Every entry in this file is a machine-learned estimate of what the listed functional would return, not a calculated or measured result. Some random noise has been added.

If you need the work of separation after relaxation for Rh(001)/rhombohedral trifluoride-type AlF3(10-10) with 12.5 atoms/nm² of Cl between film and substrate (remark: not checked against measurements), ML-predicted r2SCAN gives 0.14 J/m2.
The entry for Pt on the Ge sublattice with Se at a site normally held by Si as its nearest neighbour in SiGe, ordered as zinc blende (the real alloy is random) (remark: all defects neutral) records the ML-predicted HSE06 pairwise binding energy as 1.5 eV.
For the association energy (energy released on pairing, with all species neutral) for the nearest-neighbour configuration of Be substituting for Si and substitutional Ta on the Si site in Si, the ML-predicted HSE06 value is 1.8 eV.
The ML-predicted HSE06 prediction for the interstitial trapping energy of the Co_i defect held at a monovacancy with three Sn substituted in its first shell in Si (remark: all defects neutral) is 2.06 eV.
We consider Ta(110)/Co2Si-type Ni2Si(100) with O at an areal density of 10.3 nm^-2 between film and substrate (remark: not checked against measurements), for which the ML-predicted r2SCAN relaxed work of separation (impurity left on the energetically preferred surface) is about 0.51 J/m2.
Using ML-predicted r2SCAN+rVV10, we find that the relaxed adhesion energy (work per area to split the interface, minimized over which surface keeps the impurity) for Sn(100) bonded to CuAl2-type Mo2B(101) with 6.6 S atoms per square nanometre in between (remark: this method has passed no lab check, and failed one on pairs that react) is about 0.58 J/m2.
Entry for the nearest-neighbour pair of a single Mn atom replacing Ti and the Au-on-Ti substitution in anatase TiO2: ML-predicted HSE06 neutral-state binding energy = 0.72 eV.
Checked the ML-predicted r2SCAN segregation energy (minimum dopant energy over interface sites minus its energy within the semiconductor) for one Si atom in place of a host Ge atom sitting between the NiB film and the Ge(110) surface (remark: an idealized interface) and got -0.3 eV.
For Pt(111) on corundum-type Al2O3(11-20) with Ti at a coverage of 1/4 ML where the two meet (remark: this method failed a lab check: a work of adhesion's change between two substrates), the ML-predicted r2SCAN+rVV10 film-substrate work of separation (including relaxation, with the impurity remaining on the surface where it is more stable) is 2.02 J/m2.
The neutral-state binding energy for As on the Si sublattice next to substitutional Au on the Si site in SiGe, ordered as zinc blende (the real alloy is random), according to ML-predicted HSE06, is about 1.3 eV.
The table lists the ML-predicted r2SCAN segregation energy for an extra Pd atom between lattice sites at the buried interface of PdGa-covered Si(110) (remark: an idealized interface) as -1.8 eV.
